Machine-learning estimates for known or invented materials (not first-principles results)

amorphous As56S32Zn12 oxide by ML-r2SCAN+rVV10 (remark: a learned potential made the glass) => Young's modulus of elasticity 46.2 GPa
glassy Si73Nb27 (density 2.555 g/cm³) by ML-r2SCAN+rVV10 (remark: a learned potential made the glass) => Young's modulus of elasticity 153 GPa
amorphous W54Hf46 oxynitride with 27% N by ML-r2SCAN+rVV10 (remark: a learned potential made the glass) => Young's modulus of elasticity 104 GPa
amorphous Mg40As24P8Si28 by ML-r2SCAN+rVV10 (remark: a learned potential made the glass) => Young's modulus of elasticity 62 GPa
glassy Nb0.93Y0.07O1.19N0.83 by ML-r2SCAN+rVV10 (remark: a learned potential made the glass) => Young's modulus of elasticity 121 GPa
glassy Te70Ge16Se14 by ML-r2SCAN+rVV10 (remark: a learned potential made the glass) => Young's modulus of elasticity 18.3 GPa
glassy Si0.84La0.08Sc0.08O0.68N0.83 by ML-r2SCAN+rVV10 (remark: a learned potential made the glass) => Young's modulus of elasticity 152 GPa
glassy La0.51Hf0.4Si0.09O1.59N0.1 by ML-r2SCAN+rVV10 (remark: a learned potential made the glass) => Young's modulus of elasticity 98 GPa
glassy Al2O3-GeO2 (38.7 mol% GeO2, balance Al2O3) by ML-r2SCAN+rVV10 (remark: a learned potential made the glass) => Young's modulus of elasticity 142 GPa
glassy SiO2-ZrO2-La2O3 (30.7 mol% ZrO2 and 13.6 mol% La2O3, balance SiO2) by ML-r2SCAN+rVV10 (remark: a learned potential made the glass) => Young's modulus of elasticity 84 GPa
glassy Al2O3-HfO2-In2O3-B2O3 (36.1 mol% HfO2, 16.4 mol% In2O3 and 8.2 mol% B2O3, balance Al2O3) by ML-r2SCAN+rVV10 (remark: a learned potential made the glass) => Young's modulus of elasticity 131 GPa
amorphous Hf44Ti35In21 oxide by ML-r2SCAN+rVV10 (remark: a learned potential made the glass) => Young's modulus of elasticity 130 GPa
amorphous Fe44P14Si10Cr32 by ML-r²SCAN (remark: a learned potential made the glass; the modulus is about 15% above a fully relaxed glass's) => Young's modulus of elasticity 144 GPa
glassy Y2O3/Ta2O5-doped HfO2 (9.5 mol% Y2O3 and 9.5 mol% Ta2O5) by ML-r2SCAN+rVV10 (remark: a learned potential made the glass) => Young's modulus of elasticity 137 GPa
glassy SrO-doped Al2O3 (13.1 mol% SrO) by ML-r2SCAN+rVV10 (remark: a learned potential made the glass) => Young's modulus of elasticity 143 GPa
glassy GeO2-In2O3-ZnO (23 mol% ZnO and 21.2 mol% In2O3, balance GeO2) by ML-r2SCAN+rVV10 (remark: a learned potential made the glass) => Young's modulus of elasticity 88 GPa
a-Co81Ta11B8 by ML-r²SCAN (remark: a learned potential made the glass; the modulus is about 15% above a fully relaxed glass's) => Young's modulus of elasticity 166 GPa
glassy Al2O3/Sc2O3-doped SiO2 (10.6 mol% Al2O3 and 7.1 mol% Sc2O3) by ML-r2SCAN+rVV10 (remark: a learned potential made the glass) => Young's modulus of elasticity 74 GPa
a-Fe69P18Si13 by ML-r²SCAN (remark: a learned potential made the glass; the modulus is about 15% above a fully relaxed glass's) => Young's modulus of elasticity 157 GPa
amorphous Mo58Zr36Si6 oxynitride with 20% N by ML-r2SCAN+rVV10 (remark: a learned potential made the glass) => Young's modulus of elasticity 105 GPa
glassy Ge49S32Te19 by ML-r2SCAN+rVV10 (remark: a learned potential made the glass) => Young's modulus of elasticity 31.4 GPa
glassy SiO2-Na2O-GeO2-Al2O3 (29.1 mol% GeO2, 18.2 mol% Na2O and 3 mol% Al2O3, balance SiO2) by ML-r2SCAN+rVV10 (remark: a learned potential made the glass) => Young's modulus of elasticity 54 GPa
glassy Y2O3-ZrO2 (38.9 mol% Y2O3, balance ZrO2) by ML-r2SCAN+rVV10 (remark: a learned potential made the glass) => Young's modulus of elasticity 125 GPa
glassy K2O-Al2O3-Y2O3-Sc2O3 (39 mol% Al2O3, 14 mol% Y2O3 and 6 mol% Sc2O3, balance K2O) by ML-r2SCAN+rVV10 (remark: a learned potential made the glass) => Young's modulus of elasticity 60 GPa
a-Fe58Mo19B15W8 by ML-r²SCAN (remark: a learned potential made the glass; the modulus is about 15% above a fully relaxed glass's) => Young's modulus of elasticity 172 GPa
glassy SnO2-Ga2O3-ZnO (28.4 mol% ZnO and 23.5 mol% Ga2O3, balance SnO2) by ML-r2SCAN+rVV10 (remark: a learned potential made the glass) => Young's modulus of elasticity 120 GPa
glassy Ta2O5-TiO2-PbO (33.3 mol% Ta2O5 and 21.3 mol% PbO, balance TiO2) by ML-r2SCAN+rVV10 (remark: a learned potential made the glass) => Young's modulus of elasticity 81 GPa
glassy Ta2O5-ZrO2-La2O3-TiO2 (19.8 mol% ZrO2, 14.9 mol% TiO2 and 8.3 mol% La2O3, balance Ta2O5) by ML-r2SCAN+rVV10 (remark: a learned potential made the glass) => Young's modulus of elasticity 95 GPa
glassy SnO2-ZnO-WO3 (31 mol% ZnO and 28 mol% WO3, balance SnO2) by ML-r2SCAN+rVV10 (remark: a learned potential made the glass) => Young's modulus of elasticity 85 GPa
glassy Sn51N33H16 (density 2.564 g/cm³) by ML-r2SCAN+rVV10 (remark: a learned potential made the glass) => Young's modulus of elasticity 99 GPa
amorphous Fe65Ga35 oxide by ML-r2SCAN+rVV10 (remark: a learned potential made the glass) => Young's modulus of elasticity 103 GPa
amorphous Ti48Co36Al11Ta5 by ML-r²SCAN (remark: a learned potential made the glass; the modulus is about 15% above a fully relaxed glass's) => Young's modulus of elasticity 122 GPa